Calculated results with some random noise added

anatase TiO2 (space group I41/amd), F on O's site next to N on O's site / approximate DFT-HSE06 (remark: F_O–N_O(+8) may not be converged; F_O–N_O(+6) has rearranged away from the named sites; F_O–N_O(+6) may not be converged) / (8+/6+) CTL above the VBM: 0.95 eV
zinc selenide (ZnSe), In-vacancy pair (InZn–VZn) / approximate DFT-HSE06 / pair binding energy (neutral defects, positive if bound): 2.28 eV
4H-silicon carbide (space group P6₃mc), C-F pair (C_Si–Fᵢ) / approximate DFT-HSE06 (remark: the host may rearrange around C_Si–F_i(+1); C_Si–F_i can rearrange into a lower defect) / pair binding energy (Fermi level in the middle of the gap, positive if bound): -0.14 eV
monoclinic zirconia, Ca-F pair (CaZr–FO) / approximate DFT-HSE06 (remark: the host may rearrange around Ca_Zr–F_O(+1)) / (+/-) CTL above the VBM: 1.1 eV
α-alumina (space group R-3c), C-Ca pair (CAl–CaAl) / approximate DFT-HSE06 (remark: the host may rearrange around C_Al–Ca_Al(+2)) / (3+/2+) CTL above the VBM: 0.32 eV
molybdenite (molybdenum disulfide) (space group P6₃/mmc), Ti-vacancy pair (TiMo–VMo) / approximate DFT-HSE06 / (0/-) CTL above the VBM: -0.24 eV
tungsten diselenide (WSe₂) (space group P6₃/mmc), Ag diffusing interstitially, bulk 2H, singly positive / approximate DFT-r2SCAN / 2D migration barrier in the (0 0 1) plane: 0.77 eV
bixbyite In2O3 (space group Ia-3), Mo on In's site next to Zr on In's site / approximate DFT-HSE06 / pair binding energy (Mo_In•• + Zr_In• → (Mo_In–Zr_In)•••, positive if bound): -0.2 eV
monoclinic gallium oxide, N-Si pair (NO–SiGa) / approximate DFT-HSE06 / (2+/+) CTL above the VBM: 0.94 eV
gallium nitride (GaN), Ge-O pair (GeGa–ON) / approximate DFT-HSE06 / pair binding energy (Ge_Ga• + O_N• + 2 e⁻ → (Ge_Ga–O_N)×, positive if bound): 0.28 eV
monoclinic HfO2 (space group P21/c), N on O's site next to Nb on Hf's site / approximate DFT-HSE06 (remark: N_O–Nb_Hf(+6) may not be converged) / (6+/5+) CTL above the VBM: 0.23 eV
hafnon (hafnium silicate), Al-vacancy pair (AlSi–VO) / approximate DFT-HSE06 / pair binding energy (Al_Si′ + Va_O× → (Al_Si–Va_O)′, positive if bound): -0.36 eV
silicon (Si), Au-Fe pair (Au_Si–Feᵢ) / approximate DFT-HSE06 (remark: at or just beyond a band edge in HSE06) / (2+/+) CTL below the CBM: 1.32 eV
BN (space group P63/mmc), Ta migration by the interstitial mechanism, hexagonal, charge +2, unpaired electrons: 3 / approximate DFT-r2SCAN / 2D migration barrier in the (0 0 1) plane: 1.54 eV
zinc telluride (ZnTe), He diffusing interstitially, net charge 0 / approximate DFT-HSE06 / three-dimensional migration energy: 0.63 eV
HZO (HfZrO₄) (space group Pc), Al-N pair (AlZr–NO), compositionally ordered alloy / approximate DFT-HSE06 (remark: the host may rearrange around Al_Zr–N_O(+4); the host may rearrange around N_O(+5); N_O(+5) may not be converged) / pair binding energy (Al_Zr′ + N_O••••• → (Al_Zr–N_O)••••, positive if bound): 2.78 eV
zinc sulfide (ZnS) (space group F-43m), N–vacancy pair moving on the S sublattice, zinc-blende, singly positive / approximate DFT-r2SCAN / three-dimensional migration energy: 2.55 eV
zinc-blende GaAs (space group F-43m), Si on Ga's site next to Si on Ga's site / approximate DFT-HSE06 (remark: at or just beyond a band edge in HSE06) / (2+/+) CTL above the VBM: 0.8 eV
aluminum nitride (AlN), Mg-O pair (MgAl–ON) / approximate DFT-HSE06 / (+/0) CTL above the VBM: 0.36 eV
zinc-blende AlAs (space group F-43m), Be on Al's site next to interstitial H / approximate DFT-HSE06 (remark: Be_Al–H_i(-2) is lower with its parts further apart) / pair binding energy (Fermi level at the conduction band minimum, positive if bound): -0.62 eV
rutile tin dioxide, F-vacancy pair (FO–VO) / approximate DFT-HSE06 / pair binding energy (Fermi level at the conduction band minimum, positive if bound): 0.54 eV
zirconium silicate (ZrSiO₄) (space group I4₁/amd), Pd diffusing interstitially, zircon-type, net charge 0 / approximate DFT-r2SCAN / Em along [0 0 1]: 0.01 eV
calcium fluoride (CaF₂) (space group Fm-3m), Na-vacancy pair (NaCa–VF) / approximate DFT-HSE06 / pair binding energy (Na_Ca′ + Va_F• → (Na_Ca–Va_F)×, positive if bound): 0.85 eV
gold (Au), W–vacancy pair moving on the Au sublattice / approximate DFT-r2SCAN / three-dimensional migration energy: 1.76 eV